Predictions of a model fitted to DFT for known or invented materials

formula	space group	case	theory	remark	result
film of Mg(0001) on ZrSiO₄(100)	-	-	ML-r2SCAN+rVV10 with HSE06 band edges	-	barrier height ΦBn 1.24 eV
film of Ru(0001) on KBr(001)	-	-	ML-r2SCAN+rVV10 with HSE06 band edges	-	barrier height ΦBn 2.16 eV
single-layer SnS contacted by NiTe₂	-	-	ML-r2SCAN+rVV10	-	rigid work of separation 0.40 J m⁻²
interface between ZrRu and c-BN(001)	-	-	ML-r2SCAN with HSE06 band edges	this method failed a lab check	barrier height ΦBn 3.33 eV
monoclinic Li₄Ga₄Si₃SnO₁₆	C2/c, #15	-	ML-HSE06 hybrid DFT	-	electronic dielectric constant 2.87
Bi₂TeO₆(010)/hexagonal Si₃N₄(10-10)	-	-	ML-r2SCAN+rVV10 with HSE06 band edges	-	valence band lineup (Bi₂TeO₆ measured from Si₃N₄) -0.86 eV
Cs2NaLi7F10	P21	-	ML-r2SCAN, quasi-harmonic to first order	-	mean linear thermal expansion coefficient at 300 K from r2SCAN 28.7 ppm/K
hexagonal Hf₄GaAlN₂	P-6m2, #187	-	ML-r2SCAN meta-GGA	-	G 116 GPa
hexagonal GaN(11-20)/SrMnO₃(100)	-	-	ML-r2SCAN+rVV10 with HSE06 band edges	-	valence band lineup (GaN measured from SrMnO₃) 0.53 eV
PtGeSe(010)/BaHfN₂(001)	-	-	ML-r2SCAN+rVV10 with HSE06 band edges	-	valence band lineup (PtGeSe measured from BaHfN₂) -0.48 eV
non-crystalline S₀.₄Ge₀.₃Se₀.₂₃Ga₀.₀₇	-	-	ML-HSE06 hybrid DFT	a learned potential made the glass	estimated gap without tail states 2.49 eV
non-crystalline Se₀.₅₇S₀.₃₅Ge₀.₀₈	-	-	ML-r2SCAN with HSE06's shift	a learned potential made the glass; this method failed a lab check	estimated band gap energy by the Tauc method 1.79 eV
Ho8CrMo7N16	Im-3	-	ML-r2SCAN meta-GGA	-	formation energy per atom -1.22 eV atom⁻¹
monoclinic CaY₂Si₃O₁₀	P2₁/m, #11	one calcium and one yttrium atom with their lattice sites swapped, charge: 0	ML-r2SCAN meta-GGA	-	formation energy of a pair of neighbouring anti-site defects 1.08 eV
crystalline Ti3MoN4 on amorphous HfO2	-	-	ML-r2SCAN meta-GGA	a learned potential made the glass; this method failed a lab check	metal gate effective work function 3.76 eV
tetragonal ScYSe₂	P4/mmm, #123	-	ML-DFT (PBEsol)	-	electron-phonon resistivity at 300 K 33.4 μΩ cm
rhombohedral LaMg₂Ag₂Sn₂	R-3m, #166	-	ML-r2SCAN meta-GGA	-	compression modulus 63 GPa
non-crystalline Te₀.₄₉Se₀.₃₃Sb₀.₁₄S₀.₀₄	-	-	ML-r2SCAN+rVV10	a learned potential made the glass	dens. 5.35 g cm⁻³
MgZrCo	Cmcm	-	ML-r2SCAN meta-GGA	-	free-carrier plasma frequency 3.53 eV
ZrGe2	P3	(01-12) surface	ML-r2SCAN meta-GGA	-	vacuum work function 4.08 eV
cubic Zr₅VAg₂N	F-43m, #216	silver vacancy diffusion, path: the easiest	ML-r2SCAN on a learned potential's paths	-	E_mig 1.16 eV
Ni₃Sn₄(001)/orthorhombic CaSnO₃(001) interface	-	-	ML-r2SCAN+rVV10	this method failed a lab check	W_sep 1.37 J m⁻²
EuGd2Se4	I-42d	(102) surface	ML-r2SCAN meta-GGA	-	VBM depth below vacuum 3.63 eV
Mg5VO6	P2/m	-	ML-r2SCAN+U	-	compression modulus 168 GPa
AlAs–AlAsP (P fraction 0.4375) heterointerface grown on GaAs(110)	-	-	ML-HSE06 with spin–orbit coupling	this method failed a lab check	conduction band lineup (AlAs₀.₅₆₂₅P₀.₄₃₇₅ measured from AlAs) -0.13 eV
cubic Hg₄Se₃S	P-43m, #215	mercury vacancy diffusion, ion charge: 2, path: the easiest	ML-HSE06 on a learned potential's paths	-	E_mig 0.71 eV
C8H8N2O3	P-1	(101) surface	ML-r2SCAN+rVV10	-	VBM depth below vacuum 5.77 eV
a-P₀.₇Sc₀.₃O₂.₂/GaN	-	-	ML-r2SCAN with hybrid band edges	a learned potential made the glass; this method failed a lab check	conduction band offset (P₀.₇Sc₀.₃O₂.₂ relative to GaN) 4.17 eV
Na3Y3TeS8	R-3m	-	ML-r2SCAN+D4	-	estimated band gap 2.05 eV
monoclinic C₈H₁₆N₂O₂S₂	P2₁/c, #14	-	ML-r2SCAN meta-GGA	-	electronic dielectric constant 2.77
tetragonal CaAgInF₆	P4₂nm, #102	-	ML-r2SCAN meta-GGA	-	electron effective mass 0.57 m_0
LaMgZn2Ga2	P-3m1	Ga and Mg on each other's sites, charge: 0	ML-r2SCAN meta-GGA	-	formation energy of a pair of neighbouring anti-site defects 0.64 eV